Estimated by a model fitted to DFT

Q: What does ML-estimated r2SCAN+rVV10 give for cubic SrCl2 (111) grown on rhombohedral Sb2Te3 (0001)?
A: The ideal work of separation (W_sep) is 0.2 J/m^2.

Task: estimate the ML-estimated r2SCAN+rVV10 result for hexagonal Sr (10-10) grown on orthorhombic ZrGe (010).
Answer: ideal work of separation (W_sep) 1.7 J/m^2

Task: estimate the ML-estimated r2SCAN+rVV10 result for hexagonal Hf (10-10) grown on hexagonal K3Sb (0001) (remark: this method failed a lab check: work of separation).
Answer: ideal work of separation (W_sep) 0.8 J/m^2

Task: estimate the ML-estimated r2SCAN+rVV10 result for cubic HoS (100) grown on tetragonal Ca4Bi2O (001) (remark: this method failed a lab check: work of separation).
Answer: ideal work of separation (W_sep) 0.7 J/m^2

Task: estimate the ML-estimated r2SCAN+rVV10 result for Im-3m Na(110) on Fm-3m LaTe(100).
Answer: ideal work of separation (W_sep) 0.4 J/m^2

Q: What does ML-estimated r2SCAN+rVV10 give for I4/mmm Gd2BiO2(103) on Pnma GeSe(100) (remark: this method failed a lab check: work of separation)?
A: The ideal work of separation (W_sep) is 0.7 J/m^2.

Q: What does ML-estimated r2SCAN+rVV10 give for cubic PdCu3 (100) grown on orthorhombic Cr3C (011)?
A: The ideal work of separation (W_sep) is 3.9 J/m^2.

Task: estimate the ML-estimated r2SCAN+rVV10 result for orthorhombic YGe3 (001) grown on hexagonal Zr3Al3C5 (0001).
Answer: ideal work of separation (W_sep) 2.1 J/m^2

Q: What does ML-estimated r2SCAN+rVV10 give for tetragonal Co2B (101) grown on tetragonal CaO2 (001) (remark: this method failed a lab check: work of separation)?
A: The ideal work of separation (W_sep) is 3.6 J/m^2.

Q: What does ML-estimated r2SCAN+rVV10 give for cubic PmPo (100) grown on orthorhombic GeAsSe (001) (remark: this method failed a lab check: work of separation)?
A: The ideal work of separation (W_sep) is 0.6 J/m^2.

Task: estimate the ML-estimated r2SCAN+rVV10 result for hexagonal Hf (0001) grown on rhombohedral In6WO12 (0001) (remark: this method failed a lab check: work of separation).
Answer: ideal work of separation (W_sep) 4.5 J/m^2

Task: estimate the ML-estimated r2SCAN+rVV10 result for Fm-3m Al(100) on I41/amd BaCu2O2(100) (remark: this method failed a lab check: work of separation).
Answer: ideal work of separation (W_sep) 1.1 J/m^2

Task: estimate the ML-estimated r2SCAN+rVV10 result for cubic MgRh2O4 (110) grown on tetragonal LaOF (100).
Answer: ideal work of separation (W_sep) 2.4 J/m^2

Task: estimate the ML-estimated r2SCAN+rVV10 result for Fm-3m NbN(100) on Fm-3m Xe(100) (remark: this method failed a lab check: work of separation).
Answer: ideal work of separation (W_sep) 0.3 J/m^2

Task: estimate the ML-estimated r2SCAN+rVV10 result for cubic HoTl (100) grown on tetragonal Cu2CdGeSe4 (001) (remark: this method failed a lab check: work of separation).
Answer: ideal work of separation (W_sep) 2.9 J/m^2

Task: estimate the ML-estimated r2SCAN+rVV10 result for hexagonal TaB2 (0001) grown on cubic Ca (111).
Answer: ideal work of separation (W_sep) 3 J/m^2

Task: estimate the ML-estimated r2SCAN+rVV10 result for hexagonal NbSe2 (0001) grown on hexagonal CaIn2P2 (0001) (remark: this method failed a lab check: work of separation).
Answer: ideal work of separation (W_sep) 1.3 J/m^2

Q: What does ML-estimated r2SCAN+rVV10 give for R-3m Bi4Se3(0001) on Fm-3m Co(110)?
A: The ideal work of separation (W_sep) is 2 J/m^2.

Q: What does ML-estimated r2SCAN+rVV10 give for cubic ScPt (110) grown on cubic BAs (110) (remark: this method failed a lab check: work of separation)?
A: The ideal work of separation (W_sep) is 2.2 J/m^2.

Q: What does ML-estimated r2SCAN+rVV10 give for trigonal Sm2O2S (01-11) grown on orthorhombic GeF2 (100)?
A: The ideal work of separation (W_sep) is 0.8 J/m^2.

Q: What does ML-estimated r2SCAN+rVV10 give for hexagonal LiPd (0001) grown on rhombohedral Ga2O3 (0001) (remark: this method failed a lab check: work of separation)?
A: The ideal work of separation (W_sep) is 2.7 J/m^2.

Task: estimate the ML-estimated r2SCAN+rVV10 result for cubic MgPd (100) grown on cubic NaI (100) (remark: this method failed a lab check: work of separation).
Answer: ideal work of separation (W_sep) 0.8 J/m^2

Q: What does ML-estimated r2SCAN+rVV10 give for Fm-3m Co2MnSi(211) on P63/mmc K3As(0001) (remark: this method failed a lab check: work of separation)?
A: The ideal work of separation (W_sep) is 0.9 J/m^2.

Task: estimate the ML-estimated r2SCAN+rVV10 result for Pnma GdGaO3(110) on I-42d CuGaSe2(101).
Answer: ideal work of separation (W_sep) 0.8 J/m^2